Machine-learning estimates, not calculations

Calculations on mobile interstitial Sc [+3] in Al2O3 (corundum) with ML-predicted HSE06 yield a migration barrier of 3.55 eV.
Calculations on Na at a Hf site beside substitutional Ba on the Hf sublattice in baddeleyite-type HfO2 with ML-estimated HSE06 (remark: shallow levels aren't counted) yield a ε(-1/-3) referenced to the valence band edge of 1.89 eV.
Calculations on the nearest-neighbour pair of substitutional Mg on the Si site and one B atom in place of a host C atom in 4H-SiC with ML-estimated HSE06 yield a Fermi-level-dependent binding energy at the valence band's top of 1.53 eV.
Calculations on a single Mg atom replacing Zr as a nearest neighbour of Se at a site normally held by O in Hf0.5Zr0.5O2 in hafnia's polar orthorhombic form, with Hf and Zr in alternate (001) planes with ML-predicted HSE06 (remark: shallow levels aren't counted) yield a ε(0/-2) − E_V of 2.4 eV.
With ML-predicted r2SCAN, we obtain for Ta migration by the interstitial mechanism in GaN in P63mc (wurtzite, charge +4) a migration enthalpy of 1.63 eV.
With ML-estimated HSE06, we obtain for the first-neighbour pair formed by one Li atom in place of a host Ga atom and Na substituting for Ga in beta-Ga2O3 a binding energy (positive if they attract) (Fermi level at the host's own trapped hole's level) of 1.62 eV.